Surrogate-model predictions

* face-centered cubic Pt(100)/orthorhombic BaPd(010) stack: surrogate r2SCAN+rVV10 work of separation 2.54 J/m²
* tetragonal InGaSb2(100) [zincblende (110)]/antifluorite K2S(110) stack: surrogate r2SCAN+rVV10 work of separation 0.47 J/m²
* CrB-type TaB(010)/cubic V3Si(100) stack: surrogate r2SCAN+rVV10 work of separation 5.67 J/m²
* orthorhombic Ba2ZnBi2(010)/CaFe2O4-type SrY2O4(001) stack: surrogate r2SCAN+rVV10 work of separation 0.72 J/m²
* Im-3m K(110) on Fd-3m Y2Ti2O7(110): surrogate r2SCAN+rVV10 (remark: this method failed a lab check: work of separation) work of separation 0.86 J/m²
* orthorhombic Fe3C(110)/TiSi2(001) [Fddd] stack: surrogate r2SCAN+rVV10 work of separation 4.27 J/m²
* cubic GaSb(111)A/hexagonal CdSe(0001)B stack: surrogate r2SCAN+rVV10 work of separation 1.38 J/m²
* tetragonal Nb4O5(101)/orthorhombic ZrPtGe(001) stack: surrogate r2SCAN+rVV10 work of separation 2.9 J/m²